# Neural-network predictions for real and hypothetical materials (not simulated directly)

With ML-r²SCAN, we obtain for the TlBi₄In₇S₁₈(11-2) surface (Pm) an ionization energy of 6.0 eV.
Calculations on the MgSnS₃(011) surface (Cmcm) with ML-r²SCAN yield an ionization energy of 6.6 eV.